Neural-network predictions for possibly hypothetical materials

[ML-r²SCAN+rVV10 with HSE06 band edges] cubic RbCl(110) on a cubic NaF(100) substrate: valence offset (film less substrate) = 1.61 eV